ML-r²SCAN predicts that the Sc-Pd-Sn compound Sc₂Pd₂Sn (R3̄m, #166) has an energy of formation of -0.83 eV/atom.

ML-r²SCAN+rVV10 predicts that the thallium gold sulfide Tl₃Au₅S₄ (R3̄m, #166) has a hole mass of 0.82 m_e.

ML-r²SCAN gives Ca₂TlCuO₂F₅ (I4/mmm, #139) (remark: without LO-TO splitting) a top optical phonon of 606 cm-1.

ML-r²SCAN gives HfZr₂Te₃Ru₃ (Pnma, #62) a bulk modulus of 115 GPa.